A fitted model's guesses for possibly hypothetical materials (not calculations).

ML-r2SCAN shifted to the HSE06 gap run on Ca7GeN6 (Pbcn) finished: V-number = 12.0
ML-r2SCAN shifted to the HSE06 gap run on Sr5V3O12F (F23) finished: V-number = 35.2
ML-r2SCAN shifted to the HSE06 gap run on Na2FeAgH6 (P-3m1) finished: V-number = 13.4
ML-r2SCAN+rVV10 shifted to the HSE06 gap run on BiI2Br (C2/m) finished: V-number = 7.7
ML-r2SCAN+rVV10 shifted to the HSE06 gap run on Rb4Li8Al2Cu3Cl24 (C2/m) finished: V-number = 20.7
ML-r2SCAN+rVV10 shifted to the HSE06 gap run on FrNbBr6 (R3m) finished: V-number = 4.91
ML-r2SCAN+rVV10 shifted to the HSE06 gap run on Ba2LaAs3Se8 (Fd-3m) finished: V-number = 5.84
ML-r2SCAN shifted to the HSE06 gap run on AgVMoTeO8 (P2/c) finished: V-number = 14.5